Estimated by a model fitted to DFT

Im-3m Ta(110) on Pmmn RuB2(001) / ML-predicted r2SCAN+rVV10 / work of separation 4.64 J/m²
Tl (0001) deposited on MgF2 (100) / ML-predicted r2SCAN+rVV10 (remark: this method failed a lab check: a work of adhesion's change between two substrates) / work of separation 0.29 J/m²
cubic CoSi (111)/cubic ZrIr3 (111) / ML-predicted r2SCAN+rVV10 / work of separation 4.26 J/m²
hexagonal YbSi2 (10-11)/orthorhombic La2TiO5 (001) / ML-predicted r2SCAN+rVV10 (remark: this method failed a lab check: work of separation) / work of separation 1.25 J/m²